ML estimates (not calculations)

When Ba2EuVO6 [R-3, rhombohedral] is calculated with ML-r2SCAN and HSE06, the strongest infrared line's intensity is 4796 km/mol.
We ran ML-r2SCAN on Hf3RuSe6 [R-3] and found that its density is 8.4 g/cm³.